ML-r²SCAN gives the (10-1) Al3 B2 C6 Ga3 surface (space group P2/c) a directionally averaged tensile surface stress of 0.40 N/m.

ML-r²SCAN gives the (0001) surface of Ca3LaSb3 (space group R3c) a directionally averaged tensile surface stress of -0.40 N/m.

ML-r²SCAN predicts that the (02-21) Li7 N7 Zr4 surface (space group P3m1) has a directionally averaged tensile surface stress of 1.52 N/m.

ML-r²SCAN gives the (010) surface of Sc2NbRu3 (space group Cmmm) a directionally averaged tensile surface stress of 1.84 N/m.

ML-r2SCAN+rVV10 gives the (100) surface of Y5ZnTe4 (space group I4/m) a directionally averaged tensile surface stress of 0.94 N/m.

ML-r²SCAN predicts that the (10-10) Hf1 Sc3 surface (space group P6_3/mmc) has a directionally averaged tensile surface stress of 0.90 N/m.

ML-r²SCAN predicts that the (101) surface of CoRuSn (space group I4/mmm) has a directionally averaged tensile surface stress of 1.36 N/m.

ML-r²SCAN gives the (001) C4 Ni1 Sc3 surface (space group Immm) a directionally averaged tensile surface stress of 2.19 N/m.

ML-r2SCAN+rVV10 gives the (101) Al1 Ba4 P4 surface (space group P4_2/nmc) a directionally averaged tensile surface stress of 0.26 N/m.

ML-r²SCAN gives the (100) B7 Mn1 Pr3 surface (space group Cmcm) a directionally averaged tensile surface stress of 2.21 N/m.

ML-r²SCAN gives the (021) surface of CuAuTe4 (space group P2/c) a directionally averaged tensile surface stress of 0.17 N/m.

ML-r²SCAN gives the (010) Ag2 Cd1 Ge1 S2 Se2 surface (space group Fmm2) a directionally averaged tensile surface stress of 0.37 N/m.

ML-r²SCAN predicts that the (103) Al1 Ge2 Y2 surface (space group Immm) has a directionally averaged tensile surface stress of 1.28 N/m.

ML-r²SCAN gives the (104) Al1 Ge4 surface (space group Pmm2) a directionally averaged tensile surface stress of 0.67 N/m.

ML-r²SCAN predicts that the (100) surface of Sr4Zr3O10 (space group I4/mmm) has a directionally averaged tensile surface stress of 1.42 N/m.

ML-r²SCAN gives the (001) Au2 Ca1 Si2 surface (space group I4/mmm) a directionally averaged tensile surface stress of -0.10 N/m.